Calculated results with some random noise added

monoclinic HfO2, Mg on Hf's site next to S on O's site | approximate HSE06 (remark: Mg_Hf–S_O(+6) may not be converged; Mg_Hf–S_O(+4) may not be converged) | position of the +6/+4 level above the VBM: 0.1 eV